Within ML-r2SCAN+rVV10, triclinic C20H12P2O2 in P-1 is found to have a hole eff. mass of 5.4 m₀.
LaIn2Ga2PtF15 in Cc was studied in ML-r2SCAN meta-GGA, where its hole eff. mass equals 17.3 m₀.
Within ML-r2SCAN+U, AlVO4 in C2221 is found to have a hole eff. mass of 4.3 m₀.
Within ML-r2SCAN+rVV10, CsRbO2 in Cmce is found to have a hole eff. mass of 4.8 m₀.